These calculated values have been blurred a little, so none is exact

| crystal | symmetry | case | method | remark | result |
|---|---|---|---|---|---|
| aluminium nitride | - | $\mathrm{Be_{Al}}$–$\mathrm{Ca_{Al}}$ | approximate hybrid DFT (HSE06) | - | (0/1−) defect level above the top of the valence band 1.05 eV |
| α-aluminium oxide | - | $\mathrm{N_{O}}$–$\mathrm{Y_{Al}}$ | approximate hybrid DFT (HSE06) | N_O–Y_Al(+4) may not be converged; the host may rearrange around N_O–Y_Al(+3); the host may rearrange around N_O–Y_Al(+4) | (4+/3+) defect level above the top of the valence band 0.58 eV |
| gallium(III) nitride | - | $\mathrm{B_{Ga}}$–$\mathrm{Be_{Ga}}$ | approximate hybrid DFT (HSE06) | - | (0/1−) defect level above the top of the valence band 1.06 eV |
| hafnium zirconate | Pc, no. 7 | $\mathrm{Al_{Hf}}$–$\mathrm{W_{Hf}}$, ordered arrangement of the alloy atoms | approximate hybrid DFT (HSE06) | - | (2+/1+) defect level above the top of the valence band 0.85 eV |
| monoclinic HfO2 | P21/c | S on O's site next to W on Hf's site | approximate hybrid DFT (HSE06) | a level of S_O–W_Hf may be missing | (2+/1+) defect level above the top of the valence band 3.36 eV |
| 4H-SiC | P63mc | Al on Si's site next to Cl on C's site | approximate hybrid DFT (HSE06) | - | (0/1−) defect level above the top of the valence band 3.05 eV |
| bromellite (beryllia) | - | $\mathrm{F_{O}}$–$\mathrm{H_{i}}$ | approximate hybrid DFT (HSE06) | some electrons of F_O–H_i(-4) may be the host's own; F_O–H_i(-4) may not be converged | (2−/4−) defect level above the top of the valence band 8.43 eV |
| gallium(III) antimonide | - | $\mathrm{Be_{Ga}}$–$\mathrm{Ga_{Sb}}$ | approximate hybrid DFT (HSE06) | - | (1−/3−) defect level above the top of the valence band 0.69 eV |
| rhombohedral LaAlO3 | R-3c | Mg on Al's site next to Mg on Al's site | approximate hybrid DFT (HSE06) | the host may rearrange around Mg_Al–Mg_Al(+1); the host may rearrange around Mg_Al–Mg_Al(0) | (1+/0) defect level above the top of the valence band 0.43 eV |